Estimated by a model fitted to DFT

Crystal & Theory & Remark & Work of separation [J m⁻²] \\
\hline
SiSe2(110) (Ibam) grown on GaP(110) (F-43m) & ML-estimated r2SCAN+rVV10 & - & 0.27 \\
YZn(110) (Pm-3m) grown on Pb(110) (Fm-3m) & ML-estimated r2SCAN+rVV10 & - & 1.87 \\
ErMg(100) (Pm-3m) grown on Pd(111) (Fm-3m) & ML-estimated r2SCAN+rVV10 & - & 4.48 \\
P4/mmm CoPt(001) on R3m InSe(0001) & ML-estimated r2SCAN+rVV10 & this method failed a lab check: work of separation & 1.33 \\
Os(0001) on Y2SiO5(001) (X2 oxyorthosilicate structure) & ML-estimated r2SCAN+rVV10 & this method failed a lab check: a work of adhesion's change between two substrates & 1.13 \\
TiAlN2(110) (P4/mmm) [rock salt (100)] grown on XeF2(101) (I4/mmm) & ML-estimated r2SCAN+rVV10 & this method failed a lab check: work of separation & 3.87 \\
P-3m1 Ag2F(10-10) on Pm-3m CoGa(111) & ML-estimated r2SCAN+rVV10 & - & 2.25 \\
Ba3SnO(111) (Pm-3m) grown on Ta2B(101) (I4/mcm) & ML-estimated r2SCAN+rVV10 & - & 2.34 \\
Pm-3n Nb3Pt(111) on C2221 Y3TaO7(110) & ML-estimated r2SCAN+rVV10 & this method failed a lab check: work of separation & 2.38 \\
PaN(100) (Fm-3m) grown on LiTa3O8(010) (C2/c) & ML-estimated r2SCAN+rVV10 & this method failed a lab check: work of separation & 2.71 \\
BP(110) (F-43m) grown on Li3Sb(111) (Fm-3m) & ML-estimated r2SCAN+rVV10 & - & 0.79 \\
Cu3NbSe4(100) (P-43m) grown on La2Sn2O7(100) (Fd-3m) & ML-estimated r2SCAN+rVV10 & - & 1.18 \\
LaNbO4(22-1) (C2/c) grown on InSe(0001) (P63/mmc) & ML-estimated r2SCAN+rVV10 & - & 0.46 \\
HfB2(11-20) (P6/mmm) grown on Ti2GaN(0001) (P63/mmc) & ML-estimated r2SCAN+rVV10 & - & 4.81 \\
Fm-3m CaSe(100) on Pnnm RuSb2(101) & ML-estimated r2SCAN+rVV10 & - & 0.65 \\
P21/c Ca3WO6(001) on P21/m TiS3(001) & ML-estimated r2SCAN+rVV10 & - & 0.42 \\